Learned estimates of DFT results for real and hypothetical materials

ML-HSE06 gives amorphous As27Sb10Te50Se13 (remark: a learned potential made the glass) a predicted band gap excluding tail states of 1.39 eV.

ML-r²SCAN+U gives Ti2MnCoSi2O10 [Pa-3, no. 205] (at 300 K) an isotopically pure lattice thermal conductivity of 5.3 W/(m·K).